C13H12ClN3O3S (P-1) by ML-r2SCAN+rVV10 => energy of formation -0.2 eV/atom